Approximate values from a learned model for possibly hypothetical materials:

## Dy₆H₈S₅ [R-3m, No. 166]
ML-r²SCAN+rVV10 results
ΔE_f: -1.57 eV per atom

## junction between LaAlO₃ and NaTaO₃ grown on KTaO₃(001)
an ML model of a dielectric-dependent hybrid + SOC results
remark: this method failed a lab check
barrier height for holes going from the first layer to the second layer: 0.19 eV

## I4/mmm KAgO(101) on P3121 Se(10-10)
ML-r²SCAN+rVV10 with HSE06 band edges results
barrier height for holes going from the film to the substrate: -0.01 eV

## hexagonal BN(0001) covered by Ni₃Sn₄(001)
ML-r²SCAN+rVV10 with HSE06 band edges results
remark: this method failed a lab check
electron Schottky barrier: 2.77 eV

## amorphous Au39Al36Y25 oxide
ML-r²SCAN results
remark: a learned potential made the glass
static relative permittivity ε_r: 14.1

## Cu₄Au [I4/m, No. 87], (001) face
ML-r²SCAN results
WF: 4.57 eV

## CaAl₂P₂ [P2₁/m, No. 11]
ML-r²SCAN results
average electron effective mass: 0.40 m_e

## Rb₂BaHfTe₄ [I-42m, No. 121]
ML-HSEsol results
ΔE_f: -1.32 eV per atom

## stack with a mixed oxide of vanadium (50%) and radium (50%) between amorphous SiO₂ and amorphous HfO₂
ML-r²SCAN results
remark: a learned potential made the glass; this method failed a lab check; the HfO2 is largely crystalline
threshold voltage shift: -0.778 V

## Hg₂Mn₃O₈ [C2/m, No. 12]
ML-r²SCAN+U results
average electron effective mass: 1.34 m_e

## WRh₃/ZnS(110) contact
ML-r²SCAN results
specific interface energy γ_i: 1.48 J m-2

## LuFeSn [P6₃/mmc, No. 194]
ML-HSE results
predicted energy band gap: 0.00 eV

## TiC(001)–Os(0001) interface
ML-r²SCAN+rVV10 results
remark: this method failed a lab check
work of separation: 3.74 J m-2

## amorphous In52Si44Te4 oxide
ML-r²SCAN+rVV10 results
remark: a learned potential made the glass
ρ: 4.79 g/cm³

## YIr₂(111) deposited on RbNdSe₂(0001)
ML-r²SCAN+rVV10 results
remark: this method failed a lab check
work of separation: 0.61 J m-2

## a-Ga–Si–S (14 at.% Ga, 48 at.% Si and 38 at.% S)
ML-r²SCAN+D3 results
remark: a learned potential made the glass
ΔE_f: -0.36 eV per atom

## Hf₃Ta₃Pd₃Au₄ [Pm-3m, No. 221], (210) face
ML-GGA-PBEsol results
WF: 4.26 eV

## K/c-BN(001) contact
ML-r²SCAN results
specific interface energy γ_i: 4.19 J m-2

## K₃CeU₂S₆ [C2/m, No. 12], (11-2) face
ML-r²SCAN+rVV10 results
surface formation energy: 0.58 J m-2

## two-layer AgNH₃Br
ML-r²SCAN+rVV10 results
remark: this method failed a lab check
work of separation: 0.325 J m-2

## Ag5Zn4 [Cmcm], (012) surface
ML-r²SCAN results
surface formation energy: 1.00 J m-2

## As2O3 [P42/n], at 300 K
ML-r²SCAN results
lattice thermal conductivity without isotope scattering: 1.72 W/m-K

## La₂MnSnSe₅ [Cmc2₁, No. 36]
ML-QSGW results
predicted energy band gap: 1.58 eV

## B-terminated VB₂(0001)–TiN(001) interface
ML-r²SCAN+rVV10 results
remark: this method failed a lab check
work of separation: 2.42 J m-2

## Sc₅Ir₄In [P4/mmm, No. 123]
ML-r²SCAN results
K_0: 138 GPa

## a-TiZrNbOx (Ti:Zr:Nb = 44:37:19)
ML-r²SCAN+rVV10 results
remark: a learned potential made the glass
ρ: 4.71 g/cm³

## Sc₂Ti₂ZnGe₇ [P-42₁m, No. 113]
ML-r²SCAN results
K_0: 100 GPa

## a-Be₀.₇La₀.₃O₁.₁₅/ML MoS₂ insulator-semiconductor interface
ML-r²SCAN with hybrid band edges results
remark: a learned potential made the glass; this method failed a lab check
conduction band offset (CBO, the insulator minus the semiconductor): 3.75 eV

## PtIr/a-HfO₂, with 2 interfacial O atoms per nm²
ML-r²SCAN results
remark: a learned potential made the glass
ideal work of separation with unrelaxed surfaces: 1.97 J m-2

## hexagonal La(0001) deposited on V₃Si(100)
ML-r²SCAN+rVV10 results
remark: this method failed a lab check
work of separation: 2.83 J m-2

## cobalt blue (CoAl₂O₄)
ML-HSE results
ε(0): 8.8

## KAg2PO4 [I-42m]
ML-HSE06, on the structure from r²SCAN results
ion-clamped dielectric constant from the HSE06 hybrid functional: 3.13